Estimates, from a fitted model

Columns: ML-estimated band gap [eV]; ML-estimated Debye temperature [kelvin]
Cd₂Ga₄SnSe₈S | 2.26 215
ZnSe₀.₉O₀.₁ | 2.36 277
LiC₀.₉H₀.₁SNI₀.₀₄ | 4.72 250
YTlTe₂ | 1.03 166
Li₀.₈₈Ag₀.₁₂AlSe₂ | 3.41 259
Ge₃Li₂MgS₈ (Fd3̄m) | 2.54 340
BaMn1.25Zn0.75V2O8 | 1.94 379
Na2.8Y0.91Nb0.09Cl6 | 4.81 236
NiRbS | 0.89 208
K0.06Cs1.94Al2As2S7 | 2.81 183
Hf0.01Zr0.99O2 | 5.35 585
Ba5V4O15 (P-3m1) | 3.31 324
Eu₂BHC₂ | 1.12 312
Li2Ga2SnS6 | 3.13 283
Sr₁.₉₉Ba₀.₀₁CaMoO₆ | 2.72 445
Fe0.7Mn0.3O | 1.92 445
RbSb₃S₅ | 1.89 184
Li₂H₃C₃N₃O₄ | 5.10 391
Co0.1Ge0.9S2 | 2.71 252
LiP₄InO₁₂ (C2/c) | 5.95 469
Pr₀.₀₁Ca₀.₉₉MnO₃ | 1.48 632
ClLaO₁₃Sr₃Y₆ | 5.37 436
Sr₀.₇₇Mn₂.₂₃O₄ | 1.79 484
As₀.₁₈P₀.₈₂ (Cmce) | 0.17 278
Sr₁.₉₄Ba₀.₀₆WO₅ | 3.98 378
PrTbSe3 | 1.55 234
Gd₃FeO₆ | 3.29 403
Sn0.995Er0.005Se2 | 1.18 179
Hf₀.₁₆Ti₀.₈₄Se₂ | 0.08 226
Sr₂Ni₀.₅₅Zn₀.₄₅TeO₆ | 3.80 392
Sr₂CrBiO₆ | 1.39 299
Cs₅MnSnBr₃Cl₈ | 3.13 138